Rough figures, taken from calculations and perturbed at random.

In the case of N migration by the vacancy mechanism in ZrO2 (P21/c, monoclinic, on O's site, paired with a vacancy of O, charge -1), the upper bound on the migration barrier (within the (1 0 0) plane) from approximate r2SCAN is about 2.8 eV.
The short answer is that the approximate r2SCAN upper bound on the migration barrier (in all three dimensions) for interstitial phosphorus (P_i) diffusion in zinc(II) oxide (+3 charge state) (remark: In r2SCAN a form with the displaced host atom further from the guest, or the host further rearranged, lies up to 0.3 eV below the lowest compact form; At the lowest form or the saddle a carrier is only weakly bound, and spreads over much of the supercell) is about 1.92 eV.
For interstitial magnesium (Mg_i) diffusion in hexagonal lanthana (+2 charge state) (remark: The lowest form's or the saddle's largest moves, in the smaller cell and then in HSE06, add up to over 0.8 Å, so HSE06's value is less sure), we find the approximate r2SCAN upper bound on the migration barrier (in all three dimensions) to be about 2.40 eV.
For interstitial tin (Sn_i) diffusion in α-quartz germania (+4 charge state) (remark: r2SCAN's barrier changed by -0.35 eV from the smaller supercell to the larger, so it may not be converged in the cell's size), the approximate r2SCAN upper bound on the migration barrier (in all three dimensions) is about 1.28 eV.
The predicted upper bound on the migration barrier (in all three dimensions) for interstitial copper (Cu_i) diffusion in β-gallium(III) oxide (+2 charge state, unpaired electrons: 1), using approximate r2SCAN, is 1.39 eV.
The approximate r2SCAN result for the upper bound on the migration barrier (in all three dimensions) of oxygen-vacancy-assisted migration of oxygen-site nitrogen in tetragonal stannous oxide (-1 charge state) (remark: In r2SCAN, at the highest saddle, a mostly filled level lies 0.15 eV above the host's conduction edge, so with that method's gap the defect may not hold this charge there) is 4.1 eV.
